Within ML-HSE, an O interstitial in LiEu₆SbRh₃O₁₅ (No. 5) (remark: further charges may be stable) is found to have a (+/0) level relative to the valence band maximum of 0.26 eV. tellurium disulfide (No. 13) was studied in ML-HSE, where its static relative permittivity equals 14.1. LiMn₄O₈ (No. 19) was studied in ML-r2SCAN+U, where its modulus of elasticity in shear equals 62 GPa. Within ML-r2SCAN+rVV10 with HSE06 band edges, Ir(111) on ZnF2(100) (rutile structure) is found to have an E_c − E_F at the interface of 2.29 eV. amorphous Co40B27Ga20Ni13 was studied in ML-r²SCAN (remark: a learned potential made the glass), where its formation energy equals -0.07 eV per atom. Within an ML model of a dielectric-dependent hybrid + SOC, β-Ga₀.₇₅Al₁.₂₅O₃/β-Al₀.₅In₀.₂₅Ga₁.₂₅O₃, pseudomorphic on β-Al₀.₂₅Ga₁.₇₅O₃(2̄01) (remark: this method failed a lab check) is found to have a valence band offset ΔE_v (positive if lower in β-Al₀.₅In₀.₂₅Ga₁.₂₅O₃) of -0.44 eV. AlN/In₀.₁₂₅Al₀.₃₇₅Ga₀.₅N, pseudomorphic on GaN(101̄0) was studied in ML-HSE06 + SOC (remark: this method failed a lab check), where its conduction band offset ΔE_c (positive if lower in AlN) equals -1.15 eV. Within ML-r²SCAN, Ta₁₂Ti₈Sb₅C₁₂ (No. 63) is found to have a ρ(300 K) of 53 μΩ·cm.